A fitted model's guesses for real and hypothetical materials:

[ML-r²SCAN] Ba2BiGaO6 [No. 166], neutral oxygen vacancy, O-rich chemical potentials: formation energy E_f = 1.4 eV
[ML-r²SCAN] V3MoN4 [Fmm2], neutral N vacancy, N-rich: formation energy E_f = 2.8 eV
[ML-r2SCAN+U] MnGeAs2O6 [No. 2], neutral oxygen vacancy, O-rich chemical potentials: formation energy E_f = 3.3 eV
[ML-r²SCAN] Li2AgSbS4 [No. 121], neutral silver vacancy, Ag-rich chemical potentials: formation energy E_f = 1.4 eV